Ca₂Ga₂TiO₇ (P2₁) by ML-r²SCAN => electronic permittivity 3.45
In0.125Ga0.875Sb/GaAs0.8125P0.1875 on GaAs(001) by ML-HSE06+SOC (remark: this method failed a lab check) => electron barrier from the first layer into the second 0.04 eV
YW on amorphous ZrO2 by ML-r²SCAN (remark: a learned potential made the glass) => unrelaxed work of separation 3.95 J/m²
AgCuZnSnTe₄ (I4̄), antimony replacing tin by ML-HSE06 (remark: further charges may be stable) => transition level above valence band (+1/0) 0.22 eV
ZrAs (P6̄m2), neutral zirconium vacancy, Zr-rich by ML-r²SCAN => formation energy 3.03 eV
monolayer SnSe/NiAl(110) by ML-r2SCAN+rVV10 with HSE06 band edges (remark: this method failed a lab check) => electron barrier 0.80 eV
amorphous Ge0.7Si0.3O2 on monolayer WSe2 by ML-r2SCAN with hybrid band edges (remark: a learned potential made the glass; this method failed a lab check) => electron barrier 0.52 eV
Pd2Ga3Si (P1) by ML-r²SCAN => formation energy -0.39 eV/atom
CsTl₂LaCl₆ (I4mm) by ML-r2SCAN and r2SCAN+rVV10 => electronic permittivity 3.13
Zr₂MoCd (Fm3̄m) by ML-r²SCAN => shear modulus 37.5 GPa
Si4NbWN8 (Pmma) by ML-r²SCAN => formation energy -1.11 eV/atom
PuAsS (010) (Immm) by ML-r2SCAN+rVV10 => work function 4.37 eV
amorphous Co₉₄Ta₆ by ML-r²SCAN (remark: a learned potential made the glass) => formation energy 0.09 eV/atom
Th₃Sc₂SiNi₁₃B₂ (R3̄), neutral boron vacancy, B-rich by ML-r²SCAN => formation energy 1.39 eV
PtGe2 on ZnS(001) by ML-r2SCAN with HSE06 band edges (remark: this method failed a lab check) => electron barrier 1.61 eV
GaAl4N5 (P21), (101) surface by ML-r²SCAN => ionization energy 5.83 eV